ML estimates for possibly hypothetical materials (not first-principles results).

## Bi3ScTa12O36 [Cm, No. 8], missing Ta atom (VTa)
ML-r2SCAN with HSE06 band edges results
remark: further charges may be stable
transition level ε(1+/0) measured from the VBM: 0.73 eV